Machine-learning estimates for materials that may not exist

compound; symmetry; method; c-axis hole mass m_h,c [mₑ]
Rb2WSe2Cl4; C2; ML-r²SCAN+U+rVV10; 1.1
Rb2Pt3Se4; Fmmm; ML-r²SCAN+rVV10; 1.1
CdPtF6; R-3; ML-r2SCAN meta-GGA; 4
CaFeIrO6; R-3; ML-r²SCAN+U; 15
CaMn(PO4)2; C2/m; ML-r²SCAN+U; 3
Zn2HfGeW2O12; Pnc2; ML-r2SCAN meta-GGA; 5
Sc3O3(PO4); R3m; ML-r2SCAN meta-GGA; 3
C5H11WO2S; C2/c; ML-r²SCAN+rVV10; 5